Machine-learning estimates, not calculations

α-gallium(III) nitride, substitutional hafnium impurity at the gallium site neighboring a substitutional lanthanum impurity at the gallium site by ML-predicted DFT-HSE06 => pair binding energy (positive = bound) for EF at the CBM 0.12 eV